Calculated results with some random noise added

At the approximate HSE06 level, S_i diffusion in rhombohedral LaAlO3 (q=-2) shows a migration barrier for 3D diffusion of 2.35 eV.
According to approximate HSE06, vacancy-mediated tin diffusion on the zinc sublattice in ZnTe (q=0) has a migration barrier for 3D diffusion of 1.5 eV.
At the approximate r2SCAN level, Cu_i diffusion in tetragonal SnO (q=+1) shows a barrier to migration along the (0 0 1) plane of 1.31 eV.
At the approximate r2SCAN level, Hf_i diffusion in wurtzite BeO (q=+2) shows a barrier to migration along the (0 0 1) plane of 2.09 eV.
At the approximate r2SCAN level, S_i diffusion in orthorhombic YF3 (q=+2) shows an E_mig along [0 1 0] of 0.88 eV.
At the approximate r2SCAN level, Ga migration by the interstitial mechanism in ZnS [F-43m] (zinc-blende, charge +3) shows a migration barrier for 3D diffusion of 2.17 eV.
At the approximate r2SCAN level, Zn_i diffusion in AlAs (q=0) shows a migration barrier for 3D diffusion of 0.81 eV.
According to approximate r2SCAN, vacancy-mediated indium diffusion on the nickel sublattice in Ni has a migration barrier for 3D diffusion of 1.41 eV.
According to approximate HSE06, Mg migration by the interstitial mechanism in HfO2 [Pca21] (polar orthorhombic, charge +2) has an E_mig along [0 0 1] of 2.72 eV.
According to approximate r2SCAN, Li migration by the interstitial mechanism in Si2N2O [Cmc21] (orthorhombic, charge +1) has an E_mig along [0 0 1] of 0.04 eV.
According to approximate HSE06, Ni_i diffusion in rhombohedral LiTaO3 (q=+2, unpaired electrons: 2) has a barrier to migration along the (0 0 1) plane of 1.91 eV.
According to approximate r2SCAN, Ta_i diffusion in ordered crystalline InGaZnO4 (q=+5) (remark: The r2SCAN search in the smaller supercell gave a path whose top lies 0.4 eV above this path's highest saddle in that same cell; In r2SCAN a form with the displaced host atom further from the guest, or the host further rearranged, lies up to 1.2 eV below the lowest compact form) has an E_mig along [0 1 0] of 1.55 eV.
At the approximate HSE06 level, Mo_i diffusion in rhombohedral YOF (q=+2) (remark: In r2SCAN the search met a form with two or more host atoms on other elements' sites, 3.9 eV under the path's top; The program warned of excitonic_instability at the lowest form or on the highest hop, so an electronic state may not be the lowest) shows a barrier to migration along the (0 0 1) plane of 4.96 eV.
At the approximate r2SCAN level, Pt_i diffusion in bixbyite In2O3 (q=+2) (remark: r2SCAN's barrier changed by +0.32 eV from the smaller supercell to the larger, so it may not be converged in the cell's size) shows a migration barrier for 3D diffusion of 1.52 eV.
According to approximate r2SCAN, La_i diffusion in 4H-SiC (q=+3) has a barrier to migration along the (0 0 1) plane of 3.11 eV.
According to approximate r2SCAN, P migration by the interstitial mechanism in GeO2 [P42/mnm] (rutile, charge +5) (remark: r2SCAN's barrier changed by +0.40 eV from the smaller supercell to the larger, so it may not be converged in the cell's size) has an E_mig along [0 0 1] of 2.26 eV.
At the approximate r2SCAN level, Zn_i diffusion in GaSb (q=0) (remark: At the lowest form or the saddle a carrier is only weakly bound, and spreads over much of the supercell) shows a migration barrier for 3D diffusion of 1.47 eV.
According to approximate r2SCAN, vacancy-mediated copper diffusion on the tantalum sublattice in WC-type TaN (remark: 2 of the search's elastic bands or relaxations gave no result, which could hide a lower path) has a barrier to migration along the (0 0 1) plane of 2.62 eV.
According to approximate r2SCAN, F migration by the interstitial mechanism in SnO2 [P42/mnm] (rutile, charge +1) has an E_mig along [1 1 0] of 1.61 eV.
According to approximate r2SCAN, vacancy-mediated fluorine diffusion on the nitrogen sublattice in hexagonal BN (q=+3) (remark: r2SCAN's barrier changed by -0.39 eV from the smaller supercell to the larger, so it may not be converged in the cell's size; The guest and the vacancy have formal charges of one sign, so they may repel, and be kept together only by the definition; At the highest saddle the closed shell isn't the lowest electronic state) has a migration barrier for 3D diffusion of 4.53 eV.
According to approximate r2SCAN, S_i diffusion in Si (q=0) has a migration barrier for 3D diffusion of 1.56 eV.
According to approximate HSE06, Sn_i diffusion in anatase TiO2 (q=+4) (remark: In r2SCAN a form with the displaced host atom further from the guest, or the host further rearranged, lies up to 0.2 eV below the lowest compact form) has a migration barrier for 3D diffusion of 0.89 eV.
At the approximate r2SCAN level, N_i diffusion in hexagonal La2O3 (q=+3) shows a barrier to migration along the (0 0 1) plane of 0.59 eV.
At the approximate r2SCAN level, Ag migration by the interstitial mechanism in CaF2 [Fm-3m] (fluorite-type, charge +1) (remark: r2SCAN's barrier changed by -0.33 eV from the smaller supercell to the larger, so it may not be converged in the cell's size) shows a migration barrier for 3D diffusion of 2.23 eV.